At the ML-r²SCAN with HSE06 band edges level, a ScGe contact to InAlP2(001) (remark: this method failed a lab check) shows a φBn of 0.87 eV.
At the ML-r²SCAN+rVV10 level, Na3K3Se4S3 (I4/mmm, no. 139) shows a predicted bandgap of 0.86 eV.
At the ML-r²SCAN+U level, CrBiGeO5 (Pbam, no. 55) shows a hole effective mass mh* of 4.5 m_0.
According to ML-r²SCAN+U, TiSbCO5 (P21/c, no. 14) has an average electron effective mass of 5.3 m_0.
At the ML-r²SCAN level, Be2Os2Sn (P4122, no. 91) shows a bulk modulus K of 215 GPa.
At the ML-r²SCAN+rVV10 level, In(101) on Si3N4(10−10) (α-silicon nitride structure) (remark: this method failed a lab check) shows a separation work of 1.50 J/m2.
At the ML-r²SCAN+rVV10 level, Ti(10-10) on an Ag2ZnSnS4(001) substrate (remark: this method failed a lab check) shows an ideal work of separation (W_sep) of 3.61 J/m2.
According to ML-RPBE, a NiScC2(101) slab (Pnma, no. 62) has a CO adsorption energy (RPBE) of -1.46 eV.
At the ML-r²SCAN+U level, NiGd2O4 (Fm-3m, no. 225) (for T = 300 K) shows an isotopically pure lattice thermal conductivity of 5.8 W/(m·K).
According to ML-r²SCAN+rVV10, MgV2O6(001) on a Co2FeAl(111) substrate (remark: this method failed a lab check) has an ideal work of separation (W_sep) of 1.97 J/m2.
At the ML-r²SCAN level, a neutral cobalt-site vacancy (V_Co) in Co21Ge2B6 (Fm-3m, no. 225) (Co-rich regime) shows an E_form of 0.91 eV.
At the ML-r²SCAN level, a Ti2Pd3 contact to AlGaN2(0001) shows a γ_int of 0.61 J/m2.
According to ML-r²SCAN, a-SiO2/WO_x/a-HfO2 (10.9×10¹⁴ W atoms/cm² in the interlayer) (remark: a learned potential made the glass; this method failed a lab check; the HfO2 is largely crystalline) has a threshold voltage shift of -0.222 V.
At the ML-r²SCAN+U level, MnMg14SrO16 (I4/mcm, no. 140) shows an average electron effective mass of 0.37 m_0.
According to ML-r²SCAN+rVV10, amorphous boron silicon yttrium oxide (B0.55Si0.25Y0.2O1.625) (remark: a learned potential made the glass) has an energy of formation of -2.93 eV per atom.
At the ML-HSE level, ZnTiGe (I4/mmm, no. 139) shows a predicted bandgap of 0.00 eV.
According to ML-r²SCAN+rVV10 with HSE06 band edges, an arsenic-for-selenium substitution (As_Se) in W3Te2Se4 (P-6m2, no. 187) (remark: further charges may be stable) has an acceptor ionization energy (0/−) of 0.08 eV.
According to ML-r²SCAN, Pd3MgK2S2 (P-3m1, no. 164) has an ε∞ (r2SCAN) of 8.4.
According to ML-r²SCAN+rVV10, amorphous Se-Ge-Te (31 at.% Ge and 28 at.% Te, balance Se) (remark: a learned potential made the glass) has an E of 18.0 GPa.
According to ML-r²SCAN, a crystalline AgIr gate electrode on ZrO2 (remark: a learned potential made the glass; this method failed a lab check) has an EWF of 4.53 eV.
According to ML-r²SCAN+rVV10, monolayer GaS on Zn(10-10) has a work of adhesion W_adh for rigid separation of 0.31 J/m2.
According to ML-r²SCAN+U, MoPdLiO4 (P4/mmm, no. 123) has a modulus of rigidity (G) of 46.1 GPa.
At the ML-r²SCAN with HSE06 band edges level, a carbon-for-oxygen substitution (C_O) in Al8SiO14 (Pmc21, no. 26) (under the most favorable growth conditions for the defect) (remark: further charges may be stable) shows a ΔHf (EF = E_VBM + Eg/2) of 3.82 eV.
According to ML-r²SCAN+rVV10, Pt2Tl6Hf2Sr3S14 (P21, no. 4) has an average electron effective mass of 0.82 m_0.